These calculated values have been blurred a little, so none is exact

According to approximate HSE06 hybrid DFT, Cl on C's site next to Mg on Si's site in 4H-SiC [P63mc] has a (1+/0) charge transition level above the VBM of 2.27 eV.

According to approximate r2SCAN meta-GGA, Sn migration by the vacancy mechanism in Al2O3 [R-3c] (corundum, on Al's site, paired with a vacancy of Al, charge -2) (remark: 1 of the search's elastic bands or relaxations gave no result, which could hide a lower path) has an energy barrier for migration within the (0 0 1) plane of 2.48 eV.

According to approximate HSE06 hybrid DFT, an yttrium–tungsten defect pair (Y(Hf)–W(Hf)) in baddeleyite-type HfO₂ (remark: some electrons of W_Hf(-3) may be the host's own) has a pairing energy for Fermi level at the conduction band minimum (positive = bound) of -0.45 eV.

At the approximate HSE06 hybrid DFT level, Be on Ga's site in β-Ga2O3 [C2/m] shows a (1+/0) charge transition level above the VBM of 0.56 eV.

At the approximate HSE06 hybrid DFT level, a tellurium-vacancy complex (V(Si)–Te(Si)) in Si-I shows a (1+/0) charge transition level above the VBM of 0.65 eV.

According to approximate HSE06 hybrid DFT, Al on Hf's site next to Y on Hf's site in HfZrO4 [Pc] (an ordered alloy) (remark: the host may rearrange around Al_Hf–Y_Hf(0)) has a pairing energy for Al(Hf) (q = 0) + Y(Hf) (q = 0) ⇌ (Al(Hf)–Y(Hf)) (q = 0) (positive = bound) of 1.52 eV.

At the approximate HSE06 hybrid DFT level, a zinc–oxygen defect pair (Zn(Ga)–O(N)) in wurtzite GaN [P6₃mc, no. 186] shows a pairing energy for O(N) (q = +1) + Zn(Ga) (q = -1) ⇌ (O(N)–Zn(Ga)) (q = 0) (positive = bound) of 0.66 eV.

According to approximate r2SCAN meta-GGA, diffusion of interstitial nitrogen in zinc-blende GaAs (charge state -1) has an energy barrier for three-dimensional migration of 1.08 eV.

According to approximate HSE06 hybrid DFT, a magnesium–carbon defect pair (Mg(Si)–C(O)) in quartz (SiO₂) [P3₂21, no. 154] has a (0/1-) charge transition level above the VBM of 5.25 eV.